| Compound | Space group | Case | Theory | Remark | Result |
|---|---|---|---|---|---|
| RbMnAs | P4/nmm | - | ML-r2SCAN meta-GGA | - | energy of the lowest non-ferromagnetic order relative to the ferromagnetic state -380 meV per magnetic atom |
| monoclinic Ag2P3 | C2/m, no. 12 | C-for-P substitution (C_P), growth conditions giving the lowest defect formation energy | ML-r²SCAN with HSE06 band edges | further charges may be stable | defect formation energy of the -1 charge state for EF at the valence band edge 2.8 eV |